# Estimates from a network trained on simulations for possibly hypothetical materials (not first-principles results)

## scandium indium oxide Sc3InO6 (R-3)
ML-r²SCAN results
κL (avg., isotopically pure, 300 K, r2SCAN-BTE): 11.8 W/m·K

## Y/O-terminated diamond(111) Schottky junction
ML-r2SCAN with HSE06 band edges results
remark: this method failed a lab check
electron Schottky barrier: 4.29 eV

## Ca-Al-Ga compound Ca8AlGa2 (P-42m)
ML-r²SCAN results
intraband plasma frequency: 1.72 eV

## In0.125Al0.3125Ga0.5625N/GaN, strained to ZnO (0001)
ML-HSE06+SOC results
remark: this method failed a lab check
VBO (In0.125Al0.3125Ga0.5625N relative to GaN): -0.13 eV

## titanium carbide Ti7C6 (P-1)
ML-r²SCAN results
estimated band gap Eg: 0.00 eV

## niobium germanide Nb4Ge3 (P-3m1)
ML-r²SCAN results
intraband plasma frequency: 3.07 eV

## ErCuS2 (Pnma), Ga on Er's site
ML-HSE06 results
remark: further charges may be stable; 4f levels left out
transition level ε(0/-1) measured from the VBM: 1.91 eV

## thallium yttrium telluride TlYTe2 (R-3m), (10-17) surface plane, from the bulk band edges
ML-HSE06 results
IP: 4.16 eV

## Al3SrSiN5 (P21)
ML-DD-r2SCANH results
estimated band gap Eg: 5.57 eV

## C5H5ClN4 (Cmce)
ML-r2SCAN+rVV10 results
electron band mass: 4.3 mₑ

## Zn5Cd5Si6Sn4P20 (Cc)
ML-HSE06 results
estimated band gap Eg: 1.90 eV

## silver tungsten oxide Ag2W2O7 (P-1), vanadium incorporated on the W sublattice
ML-r2SCAN with HSE06 band edges results
remark: further charges may be stable
transition level ε(0/-1) measured from the VBM: 0.79 eV

## barium yttrium oxide Ba2Y2O5 (C2/m), (100) surface plane, from the bulk band edges
ML-r²SCAN results
IP: 3.31 eV

## crystalline Re/SiO2
ML-r²SCAN results
remark: a learned potential made the glass; this method failed a lab check
metal gate effective work function: 4.55 eV

## Al-Pd-Sn compound Al2Pd5Sn2 (P4/mmm)
ML-r²SCAN results
shear modulus: 35.1 GPa

## Cr3Ge/Ga2AsP(001) Schottky junction
ML-r2SCAN with HSE06 band edges results
remark: this method failed a lab check
electron Schottky barrier: 1.08 eV

## Zr-Mg compound Zr3Mg (I4/mmm)
ML-r2SCAN, from the Fermi surface results
mean plasma frequency: 3.13 eV

## V5Pd3 (Pmm2)
ML-r²SCAN results
intraband plasma frequency: 2.32 eV

## Sr2ZnN2 (I4/mmm), interstitial Cu, in the growth that favours it most
ML-r2SCAN with HSE06 band edges results
remark: further charges may be stable
defect formation energy with EF halfway between the VBM and CBM: 1.70 eV

## Be3CdTe4 (Pmn21), (110) surface
ML-r2SCAN+rVV10 results
IP: 5.59 eV

## In0.5Ga0.5As0.1875P0.8125/AlP0.5As0.5, strained to In0.125Al0.875P (001)
ML-HSE06+SOC results
remark: this method failed a lab check
VBO (In0.5Ga0.5As0.1875P0.8125 relative to AlAs0.5P0.5): 0.55 eV

## lanthanum scandium nitride LaSc2N3 (P1)
ML-r²SCAN results
estimated band gap Eg: 0.69 eV

## silver beryllium palladium sulfide Ag4BePd2S7 (Cc)
ML-r²SCAN results
ΔEf: -0.29 eV per atom

## As2GeAl (I4/mmm), (112) surface
ML-RPBE results
adsorption energy of atomic oxygen at the GGA-RPBE level: -0.25 eV